Predictions of a model fitted to DFT for real and hypothetical materials:

[ML-r2SCAN+rVV10] Ag2CdHf3S10Sn (I-42m): mean electron mass = 0.5 m_e